Source of all values: a machine-learned model estimating the named method's output, not calculations or measurements. Some random noise has been added.

For a system consisting of the Mo (110)/NbC (001) boundary decorated with 0.86 ML of C (remark: not checked against measurements), the estimated r²SCAN interfacial work of separation is 1.3 J m⁻².
Modelling CuAu (101) on V2C (110) with S impurities at 5.5e14 cm⁻² where the two meet (remark: this method has passed no lab check, and failed one on pairs that react) with estimated r2SCAN+rVV10, one finds that the work of separation (relaxed separated slabs minus the joined interface, per unit area, with the impurity on its preferred side) is 0.8 J m⁻².
For the relaxed adhesion energy (work per area to split the interface, minimized over which surface keeps the impurity) for the Co (0001)/Mo2C (101) stack with 3.5 atoms/nm² of O between the layers (remark: not checked against measurements), the estimated r²SCAN value is about 3.4 J m⁻².
For a system consisting of TiAl (101) on NiSi2 (111) with S at 1/2 monolayer coverage where the two meet (remark: this method has passed no lab check, and failed one on pairs that react), the estimated r2SCAN+rVV10 interfacial work of separation (both surfaces relaxed, impurity retained by the one that binds it more strongly) is about 0.7 J m⁻².
For the Cu (111)/B2O3 (01-11) stack with C at 5.1 atoms per nm² between the layers (remark: this method failed a lab check: a work of adhesion's change between two substrates), the estimated r2SCAN+rVV10 work of separation (relaxed separated slabs minus the joined interface, per unit area, with the impurity on its preferred side) is 0.20 J m⁻².
In this work, the film-substrate work of separation (including relaxation, with the impurity remaining on the surface where it is more stable) for the V (110)/Ti5Si3 (10-10) junction incorporating Si at a dose of 1.1e15 cm^-2 (remark: not checked against measurements) at the estimated r²SCAN level is 2.6 J m⁻².
The relaxed work of separation (cost per unit area of detaching the film, with the impurity on the more favourable face) that estimated r2SCAN+rVV10 assigns to a layer of Sb (0001) on a substrate of Nb-ended NbB2 (0001) with Cl at an areal density of 6.5 nm^-2 sandwiched between them (remark: this method has passed no lab check, and failed one on pairs that react) is 0.3 J m⁻².
Estimated r²SCAN puts the work of separation (relaxed separated slabs minus the joined interface, per unit area, with the impurity on its preferred side) for the interface between Au (001) and C-ended WC (0001) containing O impurities at 1.0e15 cm⁻² (remark: not checked against measurements) at 0.4 J m⁻².
For TiN (001) deposited over 9.3e14 O atoms per square centimetre on HfSi (111) (remark: this method has passed no lab check, and failed one on pairs that react), we find the estimated r2SCAN+rVV10 relaxed film-substrate work of separation to be 1.4 J m⁻².
The entry for Nb (110) on LiF (110) with Cl at a coverage of 1/4 ML trapped beneath the film (remark: not checked against measurements) records the estimated r²SCAN work of separation as 0.3 J m⁻².
Modelling PdCoO2 (01-12) coated with Ru (0001), with 0.25 ML of Cl at the boundary (remark: not checked against measurements) with estimated r²SCAN, one finds that the relaxed work of separation (impurity left on the energetically preferred surface) is 0.13 J m⁻².
Property: relaxed separation work; system: Ni (001) on Ta-ended ε-TaN-structured TaN (0001) with N at a dose of 1.3e15 cm^-2 between them (remark: this method has passed no lab check, and failed one on pairs that react); estimated r2SCAN+rVV10 value: about 2.2 J m⁻².
System: an overlayer of Pd (001) on bixbyite-structured In2O3 (110) with 5.5 atoms/nm² of C at the buried interface (remark: not checked against measurements); functional: estimated r²SCAN; relaxed interfacial work of separation: 1.0 J m⁻².
For Cu (111) on LaGaO3 (100) with 8.6e14 B atoms per square centimetre where the two meet (remark: this method failed a lab check: a work of adhesion's change between two substrates), we find the estimated r2SCAN+rVV10 interfacial work of separation to be 1.7 J m⁻².
Question: For Ag (111) deposited over 1.2e15 atoms/cm² of B on InTaO4 (010) (remark: this method failed a lab check: a work of adhesion's change between two substrates), what is the relaxed separation work (lower of the values for leaving the impurity on the film or on the substrate) in estimated r2SCAN+rVV10? Answer: 1.1 J m⁻².
Turning to a layer of In (101) on a substrate of VC (001) with 14.0 atoms of F per square nanometre sandwiched between them (remark: not checked against measurements), the estimated r²SCAN relaxed work of separation (impurity left on the energetically preferred surface) amounts to 0.7 J m⁻².
